{"compound": "amorphous Si45Ge13Te34Ga8", "method": "an ML model of a learned potential", "mass density (ρ) [g/cm^3]": 4.4}
{"compound": "amorphous 61SiO2-39CaO (mol%)", "method": "an ML model of a learned potential", "mass density (ρ) [g/cm^3]": 2.8}
{"compound": "amorphous Si0.89Y0.11O1.206N0.493", "method": "an ML model of a learned potential", "mass density (ρ) [g/cm^3]": 2.8}
{"compound": "amorphous Se61Al39 oxide", "method": "an ML model of a learned potential", "mass density (ρ) [g/cm^3]": 3.3}
{"compound": "amorphous 60.9SrO-19.6SiO2-8.7La2O3-10.9TiO2 (mol%)", "method": "an ML model of a learned potential", "mass density (ρ) [g/cm^3]": 4.4}
{"compound": "amorphous As29Ge14Se36S21", "method": "an ML model of a learned potential", "mass density (ρ) [g/cm^3]": 3.7}
{"compound": "amorphous Si88Ta12 oxide", "method": "an ML model of a learned potential", "mass density (ρ) [g/cm^3]": 2.8}
{"compound": "amorphous 61.1SiO2-24.3Al2O3-14.6La2O3 (mol%)", "method": "an ML model of a learned potential", "mass density (ρ) [g/cm^3]": 3.4}
{"compound": "amorphous 85.7SiO2-9.9Al2O3-4.4BaO (mol%)", "method": "an ML model of a learned potential", "mass density (ρ) [g/cm^3]": 2.4}
{"compound": "amorphous Ge38Ga10As2S50", "method": "an ML model of a learned potential", "mass density (ρ) [g/cm^3]": 3.6}
{"compound": "amorphous Ge36Si11Sb3S43Se7", "method": "an ML model of a learned potential", "mass density (ρ) [g/cm^3]": 3.3}
{"compound": "amorphous As25S75", "method": "an ML model of a learned potential", "mass density (ρ) [g/cm^3]": 2.6}